Surrogate-model predictions

At the ML-r2SCAN level, Mn migration by the vacancy mechanism in SiC (P63mc) (4H, on Si's site, paired with a vacancy of Si, charge -2) shows a migration barrier of 3.48 eV.
According to estimated r2SCAN, the +1 state of Fe on interstitial sites in LiTaO3 (R3c) (rhombohedral) has an energy barrier for diffusion (excluding formation) of 1.25 eV.